Estimates from a network trained on simulations for known or invented materials (not first-principles results).

[ML-HSE06 with spin–orbit coupling] In0.625Ga0.375As0.875Sb0.125/In0.9375Al0.0625As0.6875P0.3125 on InP(001) (remark: this method failed a lab check): VBO (In₀.₆₂₅Ga₀.₃₇₅As₀.₈₇₅Sb₀.₁₂₅ − In₀.₉₃₇₅Al₀.₀₆₂₅As₀.₆₈₇₅P₀.₃₁₂₅) = 0.3 eV